Estimated by a model fitted to DFT

We ran ML-predicted r²SCAN on Si migration by the interstitial mechanism in GaSb (F-43m) (zinc-blende, charge -2) and found that its migration barrier is 0.8 eV.
We ran ML-r²SCAN on interstitial carbon diffusion in Y3Al5O12 (No. 230) (garnet, net charge 0) and found that its migration barrier is 1.47 eV.
When interstitial tungsten diffusion in Si (No. 227) (diamond-cubic, doubly positive) is calculated with surrogate r²SCAN, the migration barrier is 1.63 eV.
When diffusion of arsenic-site fluorine via arsenic vacancies in ordered In0.5Ga0.5As (No. 115) (ordered zinc-blende, triply positive) is calculated with surrogate r²SCAN, the migration barrier is 2.12 eV.
We ran ML-estimated r²SCAN on diffusion of oxygen-site selenium via oxygen vacancies in ZnO (No. 186) (wurtzite, doubly positive) and found that its migration barrier is 1.7 eV.
We ran surrogate HSE on diffusion of carbon-site arsenic via carbon vacancies in SiC (No. 186) (4H, triply positive) and found that its migration barrier is 5.84 eV.
We ran ML-predicted r²SCAN on Ti migration by the interstitial mechanism in InP (F-43m) (zinc-blende, charge 0) and found that its migration barrier is 1.21 eV.
When interstitial argon diffusion in CdTe (No. 216) (zinc-blende, net charge 0) is calculated with surrogate r²SCAN, the migration barrier is 0.72 eV.